Estimated by a model fitted to DFT

Formula, Functional, Remark, Ideal work of separation [J m⁻²]
spinel Mg2GeO4(110) on an orthorhombic Ag2SiO3(001) substrate, surrogate r²SCAN+rVV10, -, 1.33
fluorite-type NiSi2(111) on an orthorhombic La3TaO7(110) substrate, surrogate r²SCAN+rVV10, this method failed a lab check: work of separation, 1.56
orthorhombic SrSn(010) on a trigonal Co2AlSi2(11-20) substrate, surrogate r²SCAN+rVV10, -, 1.44
trigonal Ti6O(0001) on a hexagonal SrAg5(0001) substrate, surrogate r²SCAN+rVV10, -, 3.06
fcc Pd(100) on a rhombohedral YOF(01-12) substrate, surrogate r²SCAN+rVV10, this method failed a lab check: work of separation, 1
TiSi2(001) [Fddd] on a bcc Li(100) substrate, surrogate r²SCAN+rVV10, -, 1.6
monoclinic ZnSiO3(110) on an orthorhombic FeP2(010) substrate, surrogate r²SCAN+rVV10, -, 1.11
tetragonal AlInP2(100) [zincblende (110)] on a cubic Ag2O(110) substrate, surrogate r²SCAN+rVV10, -, 2.04
tetragonal BiOCl(001) on a cubic TlBr(110) substrate, surrogate r²SCAN+rVV10, -, 0.28
Cmcm ZrSi2(001) on P42/mnm TiO2(100), surrogate r²SCAN+rVV10, this method failed a lab check: work of separation, 1.28
rhombohedral BaTiF6(11-20) on a cubic CsCl(110) substrate, surrogate r²SCAN+rVV10, -, 0.24
P6/mmm YSi2(11-20) on P63mc PbI2(0001) [4H polytype], surrogate r²SCAN+rVV10, this method failed a lab check: work of separation, 0.34